ML-r2SCAN meta-GGA predicts that a-SiO2/a-HfO2 (oxide layer: 75% In + 25% Ba) (remark: a learned potential made the glass; this method failed a lab check; the HfO2 is largely crystalline) has a threshold voltage shift of -0.603 V. ML-r²SCAN+U+rVV10 predicts that SnF2·2H2O (C2/m) has an effective mass of holes of 2.08 m₀. ML-r²SCAN+rVV10 gives a Ba(110)/rock salt-structured NaF(001) stack (remark: this method failed a lab check) a work of separation of 0.24 J/m2. ML-HSE06 hybrid DFT gives Se on the Al site (Se(Al)) in Al2Se3 (aluminium selenide) (I41md) (remark: further charges may be stable) a transition level ε(0/+1) measured from the VBM of 0.72 eV.